Estimates for ideal, clean interfaces

According to ML-r2SCAN+rVV10, TbHg(110) (Pm-3m) on InNbO₄(110) (P2/c) (remark: this method failed a lab check: work of separation) has an interfacial work of separation of 2.68 J/m2. At the ML-r2SCAN+rVV10 level, Co₂Si(100) (Pnma) on Ca₃AsN(100) (Pnma) (remark: this method failed a lab check: work of separation) shows an interfacial work of separation of 2.07 J/m2.